# Learned estimates of DFT results for real and hypothetical materials (not calculations)

According to ML-r2SCAN meta-GGA, AgBeAsO4 (space group I-4) has a predicted energy gap of 2.31 eV.
According to ML-r2SCAN+rVV10, Gd2TaVS8 (space group P21) has a predicted energy gap of 0.53 eV.
According to ML-r2SCAN+rVV10, tetragonal Al1 Ge1 Li1 S4 (space group P-42c, tetragonal) has a predicted energy gap of 2.85 eV.
At the ML-r2SCAN meta-GGA level, cubic In7 Pr9 S24 (space group I-43d, cubic) (remark: 4f levels left out) shows a predicted energy gap of 2.03 eV.
According to ML-r2SCAN meta-GGA, orthorhombic Ca3 Si3 Zn1 (space group Imm2, orthorhombic) has a predicted energy gap of 0.00 eV.
According to ML-r2SCAN+U, Ba3CaPtO6 (space group C2/c) has a predicted energy gap of 2.88 eV.
At the ML-r2SCAN+rVV10 level, monoclinic La6 P2 Sn1 Te3 (space group C2/m, monoclinic) shows a predicted energy gap of 0.00 eV.
According to ML-r2SCAN meta-GGA, monoclinic Ge1 Li1 S2 (space group C2/c, monoclinic) has a predicted energy gap of 1.93 eV.
At the ML-r2SCAN meta-GGA level, orthorhombic Co1 Ta5 (space group Pmm2, orthorhombic) shows a predicted energy gap of 0.00 eV.
At the ML-r2SCAN+rVV10 level, triclinic CoH27C17N20 (space group P-1, triclinic) shows a predicted energy gap of 2.13 eV.
At the ML-r2SCAN meta-GGA level, AlFe6Sn6 (space group Immm) shows a predicted energy gap of 0.00 eV.
According to ML-r2SCAN+U, triclinic Bi7 Co8 O48 Pd16 Sb1 (space group P-1, triclinic) has a predicted energy gap of 0.20 eV.